# Learned estimates of DFT results for materials that may not exist (not calculations)

We ran ML-DFT-r2SCAN on a Zr2Cu/InAlP2(001) Schottky junction and found that its interfacial energy is -1.15 J/m^2. When a ZrRh3/Si(100) Schottky junction is calculated with ML-DFT-r2SCAN, the interfacial energy is -1.09 J/m^2. We ran ML-DFT-r2SCAN on Sn on BAs(001) and found that its interfacial energy is 0.48 J/m^2. When a NiAs/GaN(0001) Schottky junction is calculated with ML-DFT-r2SCAN, the interfacial energy is 1.54 J/m^2. When a FeCo2Si/BAs(001) Schottky junction is calculated with ML-DFT-r2SCAN, the interfacial energy is 2.21 J/m^2. We ran ML-DFT-r2SCAN on PdCoO2 on diamond(001) and found that its interfacial energy is 2.42 J/m^2. When a Hf2Ga3/AlAs(110) Schottky junction is calculated with ML-DFT-r2SCAN, the interfacial energy is 0.99 J/m^2. We ran ML-DFT-r2SCAN on a Cr/GaP(100) Schottky junction and found that its interfacial energy is 1.23 J/m^2. We ran ML-DFT-r2SCAN on a HfGa3/ZnS(110) Schottky junction and found that its interfacial energy is 0.71 J/m^2. When a Mo2N/diamond(100) Schottky junction is calculated with ML-DFT-r2SCAN, the interfacial energy is 3.92 J/m^2. We ran ML-DFT-r2SCAN on ErPt2 on AlN(000-1) and found that its interfacial energy is 1.50 J/m^2. When RhBi2 on AlGaN2(0001) is calculated with ML-DFT-r2SCAN, the interfacial energy is 1.70 J/m^2.